ML-r²SCAN gives Ag4BGe (No. 10) a dielectric loss factor ε″ at 633 nm wavelength of 17.8.
ML-r²SCAN gives CoMo2Rh (No. 47) a dielectric loss factor ε″ at 633 nm wavelength of 39.1.
ML-r²SCAN gives Be18ZnGa5Ni3Sn (P21/m) a dielectric loss factor ε″ at 633 nm wavelength of 23.6.
ML-r2SCAN+rVV10 predicts that Ca3HfIr4 (No. 65) has a dielectric loss factor ε″ at 633 nm wavelength of 12.6.
ML-r²SCAN gives Ca3AuAl3 (P-4) a dielectric loss factor ε″ at 633 nm wavelength of 16.0.
ML-r²SCAN predicts that AuHf6Na3Nb2Pd21 (No. 123) has a dielectric loss factor ε″ at 633 nm wavelength of 25.9.
ML-r²SCAN predicts that Eu7LuOsP7Pd8 (No. 83) has a dielectric loss factor ε″ at 633 nm wavelength of 12.9.
ML-r²SCAN predicts that Ir4Ti3Zn (No. 166) has a dielectric loss factor ε″ at 633 nm wavelength of 21.9.
ML-r²SCAN gives Sr2Zn3Ga (Pmm2) a dielectric loss factor ε″ at 633 nm wavelength of 8.2.
ML-r²SCAN predicts that Ge2LaMgNi (No. 129) has a dielectric loss factor ε″ at 633 nm wavelength of 17.7.
ML-r²SCAN gives B4HfMg3Ta (No. 36) a dielectric loss factor ε″ at 633 nm wavelength of 18.1.
ML-r²SCAN predicts that Ga8IrRh2 (No. 12) has a dielectric loss factor ε″ at 633 nm wavelength of 18.0.
ML-r²SCAN gives B4Rh4Sc (No. 137) a dielectric loss factor ε″ at 633 nm wavelength of 22.3.
ML-r²SCAN gives MoZnZr2 (No. 123) a dielectric loss factor ε″ at 633 nm wavelength of 18.0.
ML-r²SCAN predicts that Cu4Pt6Rh3Si8 (No. 129) has a dielectric loss factor ε″ at 633 nm wavelength of 18.8.
ML-r²SCAN gives CRh5Zr2 (No. 155) a dielectric loss factor ε″ at 633 nm wavelength of 23.8.